Machine-learning estimates, not calculations

estimated r²SCAN+rVV10 run on P63/mmc AuSn(0001) on Cmcm V2B3(111) finished: separation work = 2.5 J/m²
estimated r²SCAN+rVV10 run on tetragonal CoPt (101)/orthorhombic ScGe₂ (021) stack finished: separation work = 3 J/m²
estimated r²SCAN+rVV10 run on hexagonal SrPd₅ (0001)/tetragonal CoSn₂ (110) stack finished: separation work = 3.5 J/m²
estimated r²SCAN+rVV10 run on orthorhombic HfSi₂ (021)/FeB-type ZrGe (001) stack finished: separation work = 2.2 J/m²
estimated r²SCAN+rVV10 run on hexagonal NbSe₂ (0001)/hexagonal HfB₂ (0001) stack finished: separation work = 2.9 J/m²
estimated r²SCAN+rVV10 run on Ti (0001) on Sr-terminated SrVO₃ (001) (remark: this method has passed no lab check, and failed one on pairs that react) finished: ideal work of separation (W_sep) = 1.8 J/m²
estimated r²SCAN+rVV10 run on I41/a SrWO4(101) on I41/amd NbBO4(110) finished: separation work = 0.3 J/m²
estimated r²SCAN+rVV10 run on Al₃Sc (111) on NiSi₂ (110) (remark: this method has passed no lab check, and failed one on pairs that react) finished: ideal work of separation (W_sep) = 2.4 J/m²
estimated r²SCAN+rVV10 run on cubic OsSi (110)/hexagonal SrP (101̄0) stack finished: separation work = 2.1 J/m²
estimated r²SCAN+rVV10 run on cubic YZn (110)/orthorhombic FeAl₆ (111) stack finished: separation work = 2.4 J/m²
estimated r²SCAN+rVV10 run on Fe (110) on β-gallia-structured Al₂O₃ (100) (remark: this method failed a lab check: a work of adhesion's change between two substrates) finished: ideal work of separation (W_sep) = 1 J/m²
estimated r²SCAN+rVV10 run on Tl (0001) on Sr-terminated SrVO₃ (001) (remark: this method has passed no lab check, and failed one on pairs that react) finished: ideal work of separation (W_sep) = 0.6 J/m²
estimated r²SCAN+rVV10 run on hexagonal Mg (0001)/tetragonal FePt (101) stack finished: separation work = 2.8 J/m²
estimated r²SCAN+rVV10 run on I4/mmm Hf3Te2(001) on R-3m PtTe(0001) finished: separation work = 0.4 J/m²
estimated r²SCAN+rVV10 run on Pm-3m HoTl(111) on P21/c ZrO2(110) (remark: this method failed a lab check: work of separation) finished: separation work = 1.8 J/m²
estimated r²SCAN+rVV10 run on WC-type ZrTe (101̄0)/Pu2C3-type Y₂C₃ (100) stack finished: separation work = 1.3 J/m²
estimated r²SCAN+rVV10 run on tetragonal Mo₂B (001)/rhombohedral Bi (0001) stack finished: separation work = 2 J/m²
estimated r²SCAN+rVV10 run on P63/mmc Ti2InN(0001) on I-42d ZnSiAs2(110) (remark: this method failed a lab check: work of separation) finished: separation work = 3.2 J/m²
estimated r²SCAN+rVV10 run on cubic BaSnO₃ (110)/cubic Ba₂MgWO₆ (110) stack finished: separation work = 1.2 J/m²
estimated r²SCAN+rVV10 run on cubic LaRu₂ (110)/rhombohedral MoS₂ (0001) stack (remark: this method failed a lab check: work of separation) finished: separation work = 1.6 J/m²
estimated r²SCAN+rVV10 run on C2/m NbSb2(20-1) on Fm-3m GeTe(110) (remark: this method failed a lab check: work of separation) finished: separation work = 0.6 J/m²
estimated r²SCAN+rVV10 run on tetragonal TiAl₃ (001)/cubic LuPd (100) stack finished: separation work = 3.2 J/m²
estimated r²SCAN+rVV10 run on cubic PtSn₂ (111)/cubic VN (100) stack finished: separation work = 0.9 J/m²
estimated r²SCAN+rVV10 run on orthorhombic Pd₂B (010)/hexagonal NbSi₂ (101̄0) stack finished: separation work = 3.6 J/m²